Estimates, from a fitted model

Columns: ML-estimated lattice constant a [ångströms]; ML-estimated linear thermal expansion coefficient [10⁻⁶/K]; ML-estimated average atomic volume [Å³]; ML-estimated room-temperature thermal conductivity [W/(m K)]; ML-estimated modulus of rigidity [GPa]
Hf5Si3 (P6_3/mcm, #193), 7.65 9 18.28 15.5 93
Sr3Sc2MgO9 (P-3m1), 4.517 11 13.02 3.15 60
Cs8Al5H15 (Fd-3, #203), 10.62 30 24.0 1.38 6.8
Mg3Cr2Ge3S12 (Ia-3d, #230), 10.96 10 20.0 1.50 30.5
MnPb2(CN)6 (P-3, #147), 8.06 15 16.70 1.78 14.9
MgP2H2O6 (R-3), 8.88 15 11.51 3.68 29.3
Mg6Fe16Ge7 (Fm-3m, #225), 6.66 14 13.59 9.7 63
LaPd2B (P6_222, #180), 5.220 11 17.26 15.9 33.4